Surrogate-model predictions

compound & method & remark & work of separation per unit area [J m⁻²] \\
\hline
rhombohedral LaAlO$_3$(11$\bar{2}$0) with a WB$_2$(0001) overlayer & surrogate r²SCAN+rVV10 & this method failed a lab check: work of separation & 1.9 \\